Estimates, from a fitted model

compound | ML-estimated work function [eV]
Sn$_{0.03}$Pb$_{0.97}$ is 4.2
TlBi$_{0.5}$Sb$_{0.5}$Te$_2$ is 4.8
SnH5CN2Cl3 is 5.0
OH$_6$NSnBr$_3$ is 4.8
CaYZnPd is 3.0
Cr1.86Ga0.1Se3 (R-3) is 5.2
MnPdO2 is 4.8
AgAlSiO$_4$ is 5.2